At the ML-DFT (r2SCAN) level, Zn2Pd8S [Immm, no. 71] shows a G-modulus of 40.0 GPa.
According to ML-DFT (r2SCAN), InTa5 [P3, no. 143] has a G-modulus of 63 GPa.
At the ML-DFT (r2SCAN) level, tantalum oxyphosphate [Imm2, no. 44] shows a G-modulus of 65 GPa.
At the ML-DFT (r2SCAN) level, Ga4In2Rb12S15 [I-43m, no. 217] shows a G-modulus of 10.7 GPa.
According to ML-r2SCAN+rVV10, H6O2HfF6 [C2/c, no. 15] has a G-modulus of 20.2 GPa.
At the ML-DFT (LDA) level, Y2Si4Pd12Pt3W3 [Pmmm, no. 47] shows a G-modulus of 86 GPa.
According to ML-r2SCAN+rVV10, MoNbLa3P3Cl4O14 [P-1, no. 2] has a G-modulus of 33.7 GPa.
According to ML-DFT (r2SCAN), Ca10Sn3Zn3 [P-62m] has a G-modulus of 21.2 GPa.
At the ML-r2SCAN+rVV10 level, GaZnAgTe3 [C2221, no. 20] shows a G-modulus of 19.9 GPa.
According to ML-r2SCAN+rVV10, SrTl4TeSe2 [I4/mcm, no. 140] has a G-modulus of 17.5 GPa.
At the ML-r2SCAN+U level, Ca4CuO4F [R-3m, no. 166] shows a G-modulus of 47.5 GPa.
At the ML-DFT (PBEsol) level, Ga3Ti10Sb3 [P-62m, no. 189] shows a G-modulus of 62 GPa.
According to ML-r2SCAN+rVV10, Ir2YP2 [Pnma, no. 62] has a G-modulus of 86 GPa.
According to ML-r2SCAN+rVV10, W3Rb2Fr4Se12 [Cm, no. 8] has a G-modulus of 6.3 GPa.
At the ML-DFT (r2SCAN) level, AuPd10In2Ti2Mg3Y2 [P4mm, no. 99] shows a G-modulus of 35.5 GPa.
At the ML-r2SCAN+rVV10 level, Be2SiAs2Se [I-4m2, no. 119] shows a G-modulus of 63 GPa.